| Formula | Symmetry | Functional | Static εr |
|---|---|---|---|
| SrAm₂V₂O₉ | Cmc2₁ | ML-r²SCAN | 23.1 |
| Sr₂Cu₂O₃ | C2/m | ML-r²SCAN | 8.3 |
| Ba₇MnCo₄Ir₂O₁₈ | R3̄ | ML-r2SCAN+U and HSE06 | 18.5 |
| HgZnO2 | Pmn21 | ML-r2SCAN and r2SCAN+rVV10 | 13.7 |
| Zn4In4AsP3S4 | R3m | ML-HSEsol | 10.4 |
| SrMg₂BiSb | P3m1 | ML-r2SCAN and r2SCAN+rVV10 | 14.5 |
| Sc₂Se₂S | C2/m | ML-r2SCAN and r2SCAN+rVV10 | 19.9 |
| Ag2MgGeTe4 | I-42m | ML-r2SCAN and r2SCAN+rVV10 | 12.0 |